# Values estimated by a neural network for possibly hypothetical materials (not first-principles results)

monoclinic Be16Cd16OTe31 (C2) | ML-HSEsol | estimated bandgap energy 2.24 eV
tetragonal BPt2Pb4Se5 (P4/m) | ML-HSE06 | estimated bandgap energy 0.00 eV
tetragonal Si2Ge3S16 (I4/mmm) | ML-HSE06 | estimated bandgap energy 2.85 eV
monoclinic FeTlGeS3 (P2_1/m) | ML-HSE06 | estimated bandgap energy 1.06 eV
orthorhombic Pb3GaAl2Sm2AcO12 (Pbcn) | ML-HSE06 (remark: 4f levels left out) | estimated bandgap energy 3.60 eV
Cu7GaV8O32 (C2/m) | ML-HSE06+D3 | estimated bandgap energy 1.72 eV
hexagonal Cr3TlSe3 (P6_3/m) | ML-HSE06 | estimated bandgap energy 1.40 eV
orthorhombic BiAgKRb (Ama2) | ML-HSE06 | estimated bandgap energy 1.41 eV